## calcium gallium antimonide Ca4GaSb (space group No. 62), interstitial hydrogen, under the most favorable growth conditions for the defect
ML-r²SCAN+rVV10 with HSE06 band edges results
remark: further charges may be stable
formation energy (EF = Eg/2): 0.36 eV

## MgCdTe2 (space group R3m), interstitial F, in the growth that favours it most
ML-r²SCAN+rVV10 with HSE06 band edges results
remark: further charges may be stable
formation energy (EF = Eg/2): 1.08 eV

## SrMoSeO5F2 (space group No. 14), oxygen antisite on the fluorine site, under the most favorable growth conditions for the defect
ML-r²SCAN with HSE06 band edges results
remark: further charges may be stable
formation energy (EF = Eg/2): 1.22 eV

## GaAs (space group F-43m), interstitial Si, in the growth that favours it most
ML-r²SCAN with HSE06 band edges results
remark: further charges may be stable
formation energy (EF = Eg/2): 3.76 eV